Estimated by a model fitted to DFT

Within ML-estimated HSE06, Br migration by the vacancy mechanism in Al2O3 (R-3c) (corundum, on O's site, paired with a vacancy of O, charge +1) is found to have a migration barrier of 4.69 eV.

A La-on-Hf substitution neighboring a Si-on-O substitution in monoclinic HfO2 (P2_1/c) was studied in surrogate HSE06, where its E_bind ((La(Hf)–Si(O))[+] formed from La(Hf)[-] + Si(O)[2+], isolated defects minus complex) equals 1.29 eV.

Pd on Si's site next to Pt on Si's site in diamond cubic Si (Fd-3m) was studied in ML-estimated HSE06, where its E_bind ((Pd(Si)–Pt(Si))[-] formed from Pd(Si)[0] + Pt(Si)[-], isolated defects minus complex) equals 1.23 eV.

Within surrogate HSE06, the Si vacancy neighboring F at an interstitial site in low quartz (SiO2) is found to have an E_bind ((V(Si)–F(i))[5-] formed from V(Si)[4-] + F(i)[-], isolated defects minus complex) of -1.56 eV.